Learned estimates of DFT results for known or invented materials

AsBO₃Ra₃ [P4/mnc, #128], point defect O_As, optimal growth conditions for forming the defect; ML-r²SCAN with HSE06 band edges (remark: further charges may be stable); formation energy with Fermi level in mid gap 1.3 eV
rhombohedral FGdO, point defect Na_O, optimal growth conditions for forming the defect; ML-r²SCAN with HSE06 band edges (remark: further charges may be stable); formation energy with Fermi level in mid gap 0.4 eV
O₄Zn₂Zr [Imma, #74], point defect Znᵢ, optimal growth conditions for forming the defect; ML-r²SCAN with HSE06 band edges (remark: further charges may be stable); formation energy with Fermi level in mid gap 0.1 eV
AsPdSc [F4̄3m, #216], point defect Scᵢ, optimal growth conditions for forming the defect; ML-r²SCAN+rVV10 with HSE06 band edges (remark: further charges may be stable); formation energy with Fermi level in mid gap 4.2 eV
Ca₄N₄Ti [P1̄, #2], point defect O_N, optimal growth conditions for forming the defect; ML-r²SCAN with HSE06 band edges (remark: further charges may be stable); formation energy with Fermi level in mid gap -0.4 eV
In₂S₄Sr [Fddd, #70], point defect Y_Sr, optimal growth conditions for forming the defect; ML-r²SCAN+rVV10 with HSE06 band edges (remark: further charges may be stable); formation energy with Fermi level in mid gap 0.3 eV
LuO₄Ta [P2/c, #13], point defect Sb_Ta, optimal growth conditions for forming the defect; ML-r²SCAN with HSE06 band edges (remark: further charges may be stable); formation energy with Fermi level in mid gap 0.2 eV
Al2 Bi2 O7 Sr1 [I4/mmm, No. 139], antisite Al on the Bi sublattice, in the growth that favours it most; ML-r²SCAN with HSE06 band edges (remark: further charges may be stable); formation energy with Fermi level in mid gap 2.2 eV
FLaMgO₂ [Cmcm, #63], point defect V_F, optimal growth conditions for forming the defect; ML-r²SCAN with HSE06 band edges (remark: further charges may be stable); formation energy with Fermi level in mid gap -0.5 eV
BaCu2S2 [P-3m1], S on Ba's site, in the growth that favours it most; ML-r²SCAN with HSE06 band edges (remark: further charges may be stable); formation energy with Fermi level in mid gap 1.3 eV
Sr2SiO4 [Pnma], interstitial Si, in the growth that favours it most; ML-r²SCAN with HSE06 band edges (remark: further charges may be stable); formation energy with Fermi level in mid gap 2.8 eV
HfO₈Zr₃ [P1, #1], point defect Pdᵢ; an ML model of the study of a defect (r²SCAN, against HSE06's band edges) (remark: further charges may be stable); defect's formation energy in mid-gap, under the growth that favours it 4.5 eV
Zn2SnSiAs4 [I-4], V on Sn's site, in the growth that favours it most; ML-r²SCAN with HSE06 band edges (remark: further charges may be stable); formation energy with Fermi level in mid gap 1.1 eV
Ni₂O₈Ti₃ [P4₃32, #212], point defect Tiᵢ, optimal growth conditions for forming the defect; ML-r²SCAN with HSE06 band edges (remark: further charges may be stable); formation energy with Fermi level in mid gap -1.7 eV
GeLa₂S₄ [C2/m, #12], point defect Sn_La; an ML model of the study of a defect (r²SCAN+rVV10, against HSE06's band edges) (remark: further charges may be stable); defect's formation energy in mid-gap, under the growth that favours it 0.4 eV
BP [F4̄3m, #216], point defect Hᵢ, optimal growth conditions for forming the defect; ML-r²SCAN with HSE06 band edges (remark: further charges may be stable); formation energy with Fermi level in mid gap 3.3 eV
S₆SnZr₂ [C2/m, #12], point defect Zrᵢ, optimal growth conditions for forming the defect; ML-r²SCAN+rVV10 with HSE06 band edges (remark: further charges may be stable); formation energy with Fermi level in mid gap -1.0 eV
AgMgInTe3 [Cm], Al on In's site, in the growth that favours it most; ML-r²SCAN with HSE06 band edges (remark: further charges may be stable); formation energy with Fermi level in mid gap 0.0 eV
Sc2O3 [R-3c], interstitial Ca; an ML model of the study of a defect (r²SCAN, against HSE06's band edges) (remark: further charges may be stable); defect's formation energy in mid-gap, under the growth that favours it 1.1 eV
Ti2O3(SO4) [Ibam], O vacancy, in the growth that favours it most; ML-r²SCAN with HSE06 band edges (remark: further charges may be stable); formation energy with Fermi level in mid gap -0.5 eV
BaMg2O3 [Cmc21], Mo on Mg's site, in the growth that favours it most; ML-r²SCAN with HSE06 band edges (remark: further charges may be stable); formation energy with Fermi level in mid gap 0.4 eV
Ga₂O₃ [C2/m, #12], point defect Ni_Ga; an ML model of the study of a defect (r²SCAN, against HSE06's band edges) (remark: further charges may be stable); defect's formation energy in mid-gap, under the growth that favours it 1.0 eV
CuAl3P2Se2 [P-4m2], Er on Cu's site, in the growth that favours it most; ML-r²SCAN with HSE06 band edges (remark: further charges may be stable); formation energy with Fermi level in mid gap 2.7 eV
SbScSe₃ [P2₁/m, #11], point defect Hᵢ, optimal growth conditions for forming the defect; ML-r²SCAN+rVV10 with HSE06 band edges (remark: further charges may be stable); formation energy with Fermi level in mid gap 1.5 eV